Machine-learning estimates for known or invented materials (not simulated directly):

ML-PBEsol predicts that MnAu₈ (I4/mmm, no. 139) has a bulk resistivity at room temperature of 8 μΩ cm.
ML-r²SCAN gives MnPdAs (P-62m) a bulk resistivity at room temperature of 67 μΩ cm.
ML-PBEsol predicts that Al₁₈Ge₇Ru₁₅W₃ (I-43m, no. 217) has a bulk resistivity at room temperature of 80 μΩ cm.
ML-r²SCAN gives FrSrAg2Sb2 (P-3m1) a bulk resistivity at room temperature of 27 μΩ cm.
ML-r²SCAN gives Ba₃Y₆Hf₄Mg₂In₁₀ (R3m, no. 160) a bulk resistivity at room temperature of 115 μΩ cm.
ML-PBEsol gives Al₂Sn₃N₄ (R3m, no. 160) a bulk resistivity at room temperature of 21 μΩ cm.
ML-r²SCAN predicts that Sr3Ho2Mg3Ge9Pt (I4mm) has a bulk resistivity at room temperature of 54 μΩ cm.
ML-r²SCAN predicts that ErAs (Fm-3m, no. 225) has a bulk resistivity at room temperature of 25 μΩ cm.
ML-r²SCAN predicts that Ca₃Ta₈Nb₄AlGe₂ (Fmm2, no. 42) has a bulk resistivity at room temperature of 104 μΩ cm.
ML-r²SCAN predicts that BaAl₃Ge (I4mm, no. 107) has a bulk resistivity at room temperature of 25 μΩ cm.
ML-PBEsol gives Eu₄GaCo₃H₁₂ (C2/m, no. 12) a bulk resistivity at room temperature of 58 μΩ cm.
ML-PBEsol+SOC predicts that Zr2Pd (I4/mcm) has a bulk resistivity at room temperature of 115 μΩ cm.